Predictions of a model fitted to DFT for real and hypothetical materials (not calculations)

At the ML-r2SCAN+rVV10 with HSE06 band edges level, VIr3(110)/monoclinic Ga2O3(100), lattice match 2 (remark: this method failed a lab check) shows a barrier height ΦBn of 0.4 eV.

According to ML-r²SCAN, BaLa3Sn8Ir3Pd9(001) (P-42m) has a WF of 1.8 eV.

At the ML-DD-RSH-CAM level, Va(F) in Rb3NaBe2F8 (P-3m1) (remark: further charges may be stable) shows an acceptor ionization energy (0/−) of 9.3 eV.

According to ML-r²SCAN, Au2Bi on AlSb(001) has an interfacial energy of 0.2 J/m².

At the ML-r²SCAN level, the (001) surface of ZrSnO4 (P21212) shows a surface energy σ of 1.5 J/m².

At the ML-GW (G0W0 from r2SCAN) level, K2SrO2 (R-3m) shows a predicted band-gap energy of 4.3 eV.

At the ML-r2SCAN with HSE06 band edges level, Al(Be) in Be2Si2AsP3 (C2) (at the defect's most favorable μ limit) (remark: further charges may be stable) shows a formation energy ΔEf with the Fermi level at the center of the bandgap of 0.3 eV.

According to ML-r2SCAN+rVV10 with HSE06 band edges, monolayer α-In2Se3 (tetrahedral In down) on a TaN(100) electrode (remark: this method failed a lab check) has a barrier height ΦBn of 0.2 eV.

At the ML-HSE06+SOC level, the interface of ZnxCd1−xSe (x = 0.3125) with In0.25Al0.25Ga0.5As0.6875Sb0.3125, (001) orientation, at the in-plane lattice constant of InP (remark: this method failed a lab check) shows a valence band discontinuity ΔEv (positive if higher in Zn0.3125Cd0.6875Se) of -1.0 eV.

At the ML-r²SCAN level, Zr solute in Rh at 550 K shows a Gibbs free energy of grain boundary segregation of -0.6 eV.

According to ML-r2SCAN+rVV10 with HSE06 band edges, R-3m Bi2Te2Se(0001) on R-3m Al4C3(0001) has a valence band discontinuity ΔEv (positive if higher in Bi2Te2Se) of -0.5 eV.

At the ML-HSE06 level, non-crystalline Mg10S29Sb11Se50 (remark: a learned potential made the glass) shows a predicted band gap excluding tail states of 2.0 eV.

At the ML-r2SCAN with HSE06's shift level, amorphous Zr64Al24Hf12 oxide (remark: a learned potential made the glass; this method failed a lab check) shows a predicted Eg (Tauc) of 5.2 eV.

At the ML-r2SCAN+rVV10 level, Ba2Ga2TeSe6 (P2_12_12_1) shows a bulk modulus B of 29 GPa.

According to ML-r2SCAN+rVV10, amorphous Ge27As24Si22In27 (remark: a learned potential made the glass) has an E-modulus of 62 GPa.

According to ML-r2SCAN+rVV10, Al2Te5(001) (Cmc2_1) has a surface energy σ of 0.1 J/m².

At the ML-r²SCAN level, non-crystalline SiO2-Ta2O5 (26.6 mol% Ta2O5, balance SiO2) (remark: a learned potential made the glass) shows a formation energy of -2.9 eV/atom.

According to ML-r²SCAN, LaY2ScMn2Al (R-3m) has an ωp of 2.1 eV.

At the ML-r2SCAN with HSE06's shift level, non-crystalline Ge12Sb38Si25Ta25 (remark: a learned potential made the glass; this method failed a lab check) shows a predicted Eg (Tauc) of 1.4 eV.

At the ML-r2SCAN+rVV10 level, non-crystalline Ga20Sn16Te64 (remark: a learned potential made the glass) shows an E-modulus of 25 GPa.

At the ML-r²SCAN level, TiCrSi (P-62m) shows a bulk modulus B of 146 GPa.

According to ML-r2SCAN+rVV10 with HSE06 band edges, P(i) in RbK2P (Fm-3m) (remark: further charges may be stable) has a trap level Et − Ev (+/0) of 0.7 eV.

At the ML-r2SCAN+rVV10 level, a Sb2Te(0001)/CaSnF6(11-20) junction (remark: this method failed a lab check) shows a work per unit area to separate the interface into two free surfaces of 0.2 J/m².

At the ML-r²SCAN level, ZnHf3S2 (P6_3/mmc) shows a shear elastic modulus of 66 GPa.

At the ML-r2SCAN with HSE06 band edges level, an YPt3/InAlP2(001) stack (remark: this method failed a lab check) shows a barrier height ΦBn of 1.0 eV.

According to ML-r²SCAN, Y4MgSc2Cu8Ge9 (Immm) has a formation enthalpy of -0.6 eV/atom.

At the ML-PBEsol+U level, SRO214 (Sr2RuO4) (Pbca) (remark: without LO-TO splitting) shows an ω_max(Γ) of 690 1/cm.

At the ML-r2SCAN+rVV10 level, C12H14O4S (P21) shows a CBM effective mass of 6 m_e.

According to ML-r2SCAN+U+rVV10, KMnPuCl6 (P-31c) has a hole effective mass mh* of 30 m_e.

According to ML-HSE06+SOC, the interface of AlxGa1−xSb (x = 0.6875) with ZnS1−xTex (x = 0.75), (001) orientation, at the in-plane lattice constant of In0.0625Ga0.9375As (remark: this method failed a lab check) has a conduction band discontinuity ΔEc (positive if higher in ZnS0.25Te0.75) of 0.3 eV.

At the ML-r²SCAN level, Mg6Pd2Au(10-10) (P-3m1) shows a WF of 3.6 eV.

At the ML-r²SCAN level, amorphous Ni41Ta55P4 (remark: a learned potential made the glass; the modulus is about 15% above a fully relaxed glass's) shows an E-modulus of 150 GPa.